Estimates, from a fitted model

Columns: ML-estimated highest phonon frequency [cm^-1]; ML-estimated enthalpy of formation from the elements [eV atom⁻¹]; ML-estimated heat conductivity [W/(m K)]; ML-estimated modulus of rigidity [GPa]; ML-estimated Young's modulus E [GPa]
Sr2Tb2Co4O11 (space group Pmmm): 670, -2.38, 3.42, 78, 195
Be0.3Mg0.7O: 758, -3.11, 19.0, 123, 295
ScCuO3: 676, -2.28, 7.2, 69, 184
Pb0.4Sn0.4In0.17Ge0.03Te: 58.4, -0.34, 0.94, 20.6, 55
Ge2H2O3: 2121, -1.19, 2.15, 13.3, 31.9
Cs6MnCl8: 194, -2.18, 0.63, 8.0, 20.0
CoIrO3: 660, -1.08, 9.6, 70, 189
C5SeBrO5: 2044, -0.50, 2.35, 6.4, 16.2